A machine-learned model estimated all of the following values to approximate the stated functional; they are not calculations or measurements. Some random noise has been added.

The ML-predicted HSE06 data give the defect-defect binding energy for H at a site normally held by O adjacent to the Sn monovacancy in litharge-type SnO (remark: all defects neutral) as 0.9 eV.
The short answer is that the ML-predicted HSE06 binding energy (drop in energy from two distant neutral defects to one neutral pair) for CeO2 with an interstitial O atom sitting right next to one B atom in an interstitial position is 3.84 eV.
Checked the ML-predicted HSE06 defect-pair binding energy for the Ti interstitial paired with a single Hf atom replacing Y at nearest-neighbour distance in Y2O3 (Ia-3) (remark: all defects neutral) and got 0.63 eV.
For reference, the ML-predicted HSE06 neutral-pair binding energy (positive when the pair is more stable than its separate neutral parts) for the Zn monovacancy directly beside an empty Zn lattice site in zinc-blende ZnTe is 1.1 eV.
Our ML-predicted HSE06 estimate of the defect binding energy (pair and separate parts all uncharged, positive means bound) for a single Pd interstitial and the As-on-C substitution in adjacent positions in the SiC (F-43m) lattice is 0.6 eV.
The ML-predicted HSE06 prediction for the neutral binding energy (referenced to the two isolated neutral defects, positive if pairing is favoured) of a single B atom replacing W and Ta occupying one W site in adjacent positions in the WS2 (P63/mmc) lattice is about 0.2 eV.
The ML-predicted HSE06 data give the neutral binding energy (referenced to the two isolated neutral defects, positive if pairing is favoured) for the H-on-O substitution in the first coordination shell of one Si atom in place of a host O atom in ZnO as about 0.1 eV.
Note that the ML-predicted HSE06 binding energy (separated minus paired, all defects neutral) for the Re_Mg substitutional defect immediately neighbouring Nb occupying one Mg site in rock-salt MgO is 3.67 eV.
For the nearest-neighbour configuration of an extra Hf atom between lattice sites and a single As atom replacing P in zinc-blende GaP, ML-predicted HSE06 gives the binding energy (separated minus paired, all defects neutral) as about 0.5 eV.
Using ML-predicted HSE06, we find that the association energy (energy released on pairing, with all species neutral) for interstitial Cl as a nearest neighbour of substitutional Mn on the Al site in AlN (P63mc) is about 1.43 eV.
ML-predicted HSE06 predicts the defect-pair binding energy for a single Zr atom replacing Te immediately neighbouring the C_Mo substitutional defect in monolayer MoTe2 (remark: all defects neutral) to be 2.7 eV.
The ML-predicted HSE06 result for the defect-pair binding energy (all species neutral, positive for attraction) of the Au_i defect taken up by the O vacancy in bixbyite In2O3 is 3.4 eV.
In this work, the defect-defect binding energy for one Pd atom in place of a host La atom directly beside P on the La sublattice in rhombohedral LaAlO3 (remark: all defects neutral) at the ML-predicted HSE06 level is 1.1 eV.
This section concerns P substituting for Te paired with one Pt atom in an interstitial position at nearest-neighbour distance in zinc-blende ZnTe, whose binding energy (cost of moving the two defects far apart, all species neutral) in ML-predicted HSE06 is 1.8 eV.
With ML-predicted HSE06, the binding energy (energy released when two neutral defects form a neutral pair) for the Y_Zn substitutional defect and Br occupying one S site side by side in zinc-blende ZnS is 0.00 eV.
The table lists the ML-predicted HSE06 association energy (energy released on pairing, with all species neutral) for HfO2 (Pca21) with the Nb interstitial sitting right next to a single Li interstitial as about 0.6 eV.
With the ML-predicted HSE06 functional, the pair stabilization energy (energy saved by combining two neutral defects into a neutral complex) for the Bi-on-Se substitution and the F_Se substitutional defect on neighbouring sites in monolayer MoSe2 works out to 1.2 eV.
